Q: What does ML-HSE06 give for Cu4FeGe2Se8Zn (P21/c, #14)?
A: The ε_inf is 8.6.

Q: What does ML-r²SCAN give for C3Hf3PbZr3 (P2/c, #13)?
A: The modulus of rigidity (G) is 87 GPa.

Task: estimate the ML-r²SCAN+rVV10 result for Ir(111) in contact with SiC(110) (zinc blende structure) (remark: this method failed a lab check).
Answer: ideal work of separation 4.02 J/m2

Q: What does ML-r²SCAN with HSE06 band edges give for a Mg_Be center in BeCuGaSe3 (Cm, #8) (in the growth regime where the defect forms most readily) (remark: further charges may be stable)?
A: The midgap formation energy is 0.10 eV.

Task: estimate the ML-r²SCAN result for W as a dilute alloying solute in bcc Ta.
Answer: heat of solution with respect to the pure elemental solute -0.17 eV

Task: estimate the ML-r²SCAN result for the (001) surface of Al8Si3GeO20 (P-1) (from the bulk band edges).
Answer: VBM depth below vacuum 7.97 eV

Q: What does ML-r²SCAN give for BaMo2O7 (Pbcm, #57)?
A: The static dielectric constant ε0 is 15.9.

Q: What does ML-r²SCAN give for CdCu2GeSe4 (Pc, #7)?
A: The ε∞ (r2SCAN) is 11.2.

Task: estimate the ML-r²SCAN result for CrCuSe3Sr (P21/m, #11).
Answer: bulk modulus K 56 GPa

Task: estimate the ML model of a dielectric-dependent hybrid with spin–orbit coupling result for β-Al0.75Ga1.25O3/β-Al1.25Ga0.75O3 on β-Ga2O3(001) (remark: this method failed a lab check).
Answer: conduction band lineup (β-Al1.25Ga0.75O3 measured from β-Al0.75Ga1.25O3) 0.46 eV

Q: What does ML-r²SCAN give for Al6Fe2Ni2PdRu(001) (P4/nmm, #129)?
A: The surface energy per unit area is 1.81 J/m2.

Q: What does ML-HSE06 give for Si2BGe (Pmm2)?
A: The predicted bandgap energy is 0.00 eV.

Q: What does ML-r²SCAN with HSE06 band edges give for Au3In/GaN(0001) (remark: this method failed a lab check)?
A: The n-type SBH is 0.91 eV.

Q: What does ML-r²SCAN+U give for CrF2MgO8Sb2V (P-1, #2) (remark: without LO-TO splitting)?
A: The highest-frequency Γ mode without LO–TO splitting is 840 cm-1.

Task: estimate the ML-r²SCAN result for LiCa3Ti6AgO16 (P-1).
Answer: static dielectric constant ε0 22.7

Task: estimate the ML-r²SCAN result for kilchoanite (Ca3O7Si2).
Answer: static dielectric constant ε0 8.5